Estimated by a model fitted to DFT

baddeleyite-type hafnium dioxide, Ta_Hf-Li_i pair by ML-HSE06 -> pairing energy ((Ta_Hf-Li_i)^- from Ta_Hf^- + Li_i^0, energy cost of separating the pair) 0.42 eV
zinc-blende gallium monophosphide, Na_Ga-Ni_i pair by surrogate HSE06 -> pairing energy (neutral defects, energy cost of separating the pair) 1.92 eV
cubic magnesium monoxide (space group Fm-3m), In_Mg-Sr_Mg pair by ML-predicted HSE06 -> pairing energy (Fermi level in the middle of the gap, energy cost of separating the pair) -0.06 eV
α-quartz silicon(IV) oxide, Se_O-H_i pair by estimated HSE06 -> pairing energy ((Se_O-H_i)^2+ from Se_O^+ + H_i^+, energy cost of separating the pair) -0.92 eV
monoclinic ordered Hf0.5Zr0.5O2 (space group Pc), Cd_Hf-Te_O pair, ordered alloy by ML-estimated HSE06 -> pairing energy ((Cd_Hf-Te_O)^4+ from Cd_Hf^0 + Te_O^4+, energy cost of separating the pair) 3.76 eV
rutile SnO2 (space group P42/mnm), Mn on Sn's site next to a vacancy of Sn by ML-HSE06 -> pairing energy (neutral defects, energy cost of separating the pair) 1.24 eV
wurtzite aluminium nitride, Mn_Al-H_i pair by surrogate HSE06 -> pairing energy ((Mn_Al-H_i)^2- from Mn_Al^- + H_i^-, energy cost of separating the pair) -0.38 eV
sinoite (disilicon dinitride oxide), C_N-Se_N pair by ML-predicted HSE06 -> pairing energy ((C_N-Se_N)^2- from C_N^- + Se_N^-, energy cost of separating the pair) -0.35 eV